Estimated by a model fitted to DFT

tetragonal TiAl (110)/D03-ordered Fe<sub>3</sub>Al (100) interface by estimated r²SCAN+rVV10 -> interface separation energy 4.73 J m-2